Output of a DFT surrogate for possibly hypothetical materials.

Within ML-r2SCAN+rVV10, an Ag (111) coating on AlN (10−10) (wurtzite structure) (remark: this method failed a lab check) is found to have a W_ad (capped at 2γ_metal) of 1.50 J/m2.